Learned estimates of DFT results for materials that may not exist

With ML-r2SCAN+rVV10 with HSE06 band edges, we obtain for P4/nmm PrOBr(001) on I41/a BaMoO4(001) (remark: 4f levels left out) a valence band lineup (film measured from the substrate) of 0.51 eV.